{"compound": "junction between InP and AlAsSb (Sb fraction 0.4375) grown on InP(001)", "method": "ML-HSE06+SOC", "remark": "this method failed a lab check", "hole barrier from the first layer into the second [eV]": -0.40}
{"compound": "junction between AlGaN (Al fraction 0.125) and MgZnO (Mg fraction 0.25) grown on GaN(0001)", "method": "ML-HSE06+SOC", "remark": "this method failed a lab check", "hole barrier from the first layer into the second [eV]": 0.03}
{"compound": "junction between InAlN (In fraction 0.0625) and AlGaN (Al fraction 0.3125) grown on Al0.5Ga0.5N(0001)", "method": "ML-HSE06+SOC", "remark": "this method failed a lab check", "hole barrier from the first layer into the second [eV]": -0.38}
{"compound": "junction between GaAsP (P fraction 0.8125) and GaAs grown on GaP(001)", "method": "ML-HSE06+SOC", "remark": "this method failed a lab check", "hole barrier from the first layer into the second [eV]": -0.56}